β-Al0.5In0.25Ga1.25O3/β-Al1.25In0.25Ga0.5O3 on β-Al0.75In0.5Ga0.75O3(001)
functional: an ML model of a dielectric-dependent hybrid + spin-orbit coupling
remark: this method failed a lab check
hole barrier from the first layer into the second: 0.30 eV

orthorhombic MnZn<sub>2</sub> (space group Pnma, orthorhombic), (100) slab
functional: ML-DFT-r2SCAN
work function: 4.25 eV

amorphous W38Fe62
functional: ML-DFT-r2SCAN
remark: a learned potential made the glass
formation energy: 0.33 eV/atom

amorphous Hf0.8Si0.2O1.22N0.52 on Ge
functional: ML-r2SCAN with hybrid band edges
remark: a learned potential made the glass; this method failed a lab check
electron barrier: 2.22 eV